Q: What does ML-r²SCAN+rVV10 give for CdFe$_{4}$Sb$_{4}$Se [R3m]?
A: The transverse sound speed is 2.0 km/s.

Task: estimate the ML-r²SCAN result for CaCu2Rh2 [P-3c1].
Answer: transverse sound speed 2.4 km/s